Machine-learning estimates, not calculations

Crystal  Method  Remark  Work of separation [J/m²]
P4/mmm MnIr (101) with a P3̄m1 Ag₂F (101̄0) overlayer  estimated r2SCAN+rVV10  -  2.28
P6₃/mmc LiO (0001) with a R3̄ La₄Ti₃O₁₂ (011̄2) overlayer  estimated r2SCAN+rVV10  -  1.5
Fm3̄m PbS (111) with a Fd3̄m Bi₂Ru₂O₇ (111) overlayer  estimated r2SCAN+rVV10  this method failed a lab check: work of separation  0.57
F-43m GaN(111)B on P-3m1 SrMg2N2(0001)  estimated r2SCAN+rVV10  -  2.78
Pa3̄ RuTe₂ (100) with a P4̄m2 CdZnTe₂ (100) [zincblende (110)] overlayer  estimated r2SCAN+rVV10  -  0.67
P3̄m1 SrMg₂N₂ (0001) with a Fm3̄m CoSi₂ (111) overlayer  estimated r2SCAN+rVV10  this method failed a lab check: work of separation  2.25
P42/mnm TiO2(110) on F-43m Li2AgSb(110)  estimated r2SCAN+rVV10  -  1.3
Fm-3m La(100) on P-62m Pd2Ge(11-21)  estimated r2SCAN+rVV10  -  2.76
Im-3m W(100) on I41/amd Mo2N(001)  estimated r2SCAN+rVV10  -  4.74
C2/c CaAl₄O₇ (100) with a Pca2₁ Bi₂MoO₆ (100) overlayer  estimated r2SCAN+rVV10  -  1.58
Fm3̄m BaF₂ (111) with a P4/mmm TiAl (001) overlayer  estimated r2SCAN+rVV10  this method failed a lab check: work of separation  0.74
I4/mmm TiAl₃ (112) with a Fm3̄m Ir (110) overlayer  estimated r2SCAN+rVV10  -  5.13